Surrogate-model predictions

{"formula": "CuAu-I ordered InGaAs2", "case": "Cl_As-As_i pair, an ordered alloy", "xc": "ML-HSE06", "binding energy for Cl_As(0) + As_i(+1) → Cl_As–As_i(+1) [eV]": 1.07}
{"formula": "monoclinic HfO2", "case": "substitutional Te on the O site in the first coordination shell of an interstitial F atom", "xc": "surrogate HSE06", "remark": "shallow levels aren't counted", "ε(+3/+1) − E_V [eV]": 1.56}
{"formula": "β-Si3N4", "case": "Mn-on-Si substitution immediately neighbouring B occupying one Si site", "xc": "estimated HSE06", "remark": "shallow levels aren't counted", "energy of the 0/-1 transition above the valence band top [eV]": 1.87}
{"formula": "cassiterite (SnO2)", "case": "Nb_Sn-Sn_O complex", "xc": "ML-predicted HSE06", "remark": "shallow levels aren't counted", "+1/0 level below the conduction band minimum [eV]": 0.02}
{"formula": "3C-SiC", "sg": "F-43m", "case": "Se on C's site next to interstitial Co", "xc": "ML-HSE06", "binding energy of the +3 complex [eV]": -1.15}
{"formula": "molybdenite (MoS2)", "sg": "P63/mmc", "case": "single Y atom replacing Mo next to P at a site normally held by Mo", "xc": "ML-HSE06", "neutral-state association energy [eV]": 0.63}
{"formula": "fluorite CeO2", "case": "nearest-neighbour pair of the Y-on-Ce substitution and Re at a site normally held by Ce", "xc": "estimated HSE06", "binding energy (positive if they attract) (Re_Ce(0) + Y_Ce(-1) → Re_Ce–Y_Ce(-1)) [eV]": 0.25}
{"formula": "quartz (SiO2)", "sg": "P3221", "case": "single Hf atom replacing Si in the first coordination shell of an interstitial C atom", "xc": "ML-HSE06", "remark": "shallow levels aren't counted", "(+2/+1) level measured from the valence band maximum [eV]": 2.09}
{"formula": "hexagonal La2O3", "sg": "P-3m1", "case": "extra Li atom between lattice sites directly beside one Sr atom in place of a host La atom", "xc": "ML-estimated HSE06", "remark": "shallow levels aren't counted", "CBM-referenced depth of ε(0/-2) [eV]": 0.14}
{"formula": "monoclinic ZrO2", "case": "N at a site normally held by O next to the K interstitial", "xc": "surrogate HSE06", "binding energy (positive if they attract) (between neutral defects) [eV]": 3.99}
{"formula": "hafnon, HfSiO4", "case": "F on the O sublattice as a nearest neighbour of P on the O sublattice", "xc": "ML-estimated HSE06", "neutral binding energy [eV]": 4.12}
{"formula": "α-Al2O3", "sg": "R-3c", "case": "Cl_O-Ta_Al complex", "xc": "ML-HSE06", "remark": "shallow levels aren't counted", "-1/-2 thermodynamic level (from VBM) [eV]": 7.54}
{"formula": "Y3Al5O12", "sg": "Ia-3d", "case": "B migration by the interstitial mechanism, garnet, charge -1", "xc": "ML-r2SCAN", "migration barrier [eV]": 1.35}
{"formula": "zinc-blende SiGe", "case": "nearest-neighbor pair of Y replacing a Ge atom and Be substituting for Si, an ordered alloy", "xc": "surrogate HSE06", "remark": "shallow levels aren't counted", "transition level above valence band (+1/0) [eV]": 0.03}
{"formula": "C", "sg": "Fd-3m", "case": "first-neighbour pair formed by Pd on the C sublattice and the Sn_C substitutional defect", "xc": "ML-HSE06", "defect-pair binding energy for Pd_C(-1) + Sn_C(0) → Pd_C–Sn_C(-1) [eV]": 0.66}
{"formula": "bcc Nb", "case": "interstitial B atom", "xc": "estimated r2SCAN", "activation energy for migration [eV]": 1.07}
{"formula": "beta-Ga2O3", "sg": "C2/m", "case": "Zr atom occupying a Ga site beside Y at a Ga site", "xc": "surrogate HSE06", "binding energy (positive if they attract) (between neutral defects) [eV]": 0.07}
{"formula": "fluorite CaF2", "case": "Sb atom at an interstitial site in charge state +1", "xc": "ML-predicted HSE06", "long-range migration barrier [eV]": 1.14}
{"formula": "germanium", "case": "nearest-neighbor pair of indium in place of one germanium atom and substitutional silver on the germanium sublattice", "xc": "ML-predicted HSE06", "remark": "shallow levels aren't counted", "energy of the -1/-2 transition above the valence band top [eV]": 0.5}
{"formula": "bulk hexagonal BN", "case": "nearest-neighbour configuration of Ge occupying one B site and the Sb-on-B substitution", "xc": "ML-estimated HSE06", "binding energy (positive if they attract) (Ge_B(+1) + Sb_B(+2) → Ge_B–Sb_B(+3)) [eV]": -1.77}
{"formula": "wurtzite AlN", "case": "Ca_Al substitution next to an O atom at an interstitial site", "xc": "ML-estimated HSE06", "remark": "shallow levels aren't counted", "E_C − ε(0/-1) [eV]": 4.21}
{"formula": "zinc-blende AlAs", "case": "Ba on Al's site next to Ge on Al's site", "xc": "ML-predicted HSE06", "binding energy (Fermi level at the conduction band's bottom) [eV]": 0.45}
{"formula": "Si2N2O", "sg": "Cmc21", "case": "substitutional C on the N site paired with the K interstitial at nearest-neighbour distance", "xc": "ML-predicted HSE06", "complex binding energy with E_F at the conduction band's bottom [eV]": -0.25}
{"formula": "zircon-type ZrSiO4", "case": "F_O-Sc_Si pair", "xc": "ML-predicted HSE06", "remark": "shallow levels aren't counted", "0/-2 level relative to the VBM [eV]": 5.89}
{"formula": "MgO", "sg": "Fm-3m", "case": "As atom occupying a Mg site paired with a vacancy on the O site", "xc": "ML-estimated HSE06", "complex binding energy with E_F at the conduction band's bottom [eV]": 1.6}
{"formula": "wurtzite GaN", "sg": "P63mc", "case": "complex of one Cl atom in place of a host N atom and Sn substituting for Ga at nearest-neighbour separation", "xc": "estimated HSE06", "charge-conserving binding energy for Cl_N(+2) + Sn_Ga(+1) → Cl_N–Sn_Ga(+3) [eV]": -1.42}
{"formula": "HfZrO4", "sg": "Pc", "case": "nearest-neighbour pair of B on the Hf sublattice and substitutional Ta on the Hf site, an ordered alloy", "xc": "ML-HSE06", "energy lowering upon pairing, B_Hf(-1) + Ta_Hf(0) → B_Hf–Ta_Hf(-1) [eV]": 0.26}
{"formula": "WC-type TaN", "case": "substitutional Y on the Ta sublattice diffusing with a Ta vacancy", "xc": "ML-estimated r2SCAN", "migration energy [eV]": 4}
{"formula": "silicon", "case": "Sb_int in the 0 charge state", "xc": "surrogate HSE06", "migration barrier [eV]": 0.7}
{"formula": "LaAlO3", "sg": "R-3c", "case": "Pd migration by the interstitial mechanism, rhombohedral, charge +2", "xc": "ML-estimated HSE06", "migration barrier [eV]": 2.41}
{"formula": "bixbyite In2O3", "case": "Y occupying one In site directly beside the La_In substitutional defect", "xc": "ML-HSE06", "energy released by the reaction La_In(+1) + Y_In(0) → La_In–Y_In(+1) [eV]": 0.08}
{"formula": "zinc-blende InP", "case": "Cu_i interstitial next to a P_i interstitial", "xc": "ML-estimated HSE06", "remark": "shallow levels aren't counted", "ε(+2/+1) referenced to the valence band edge [eV]": 0.59}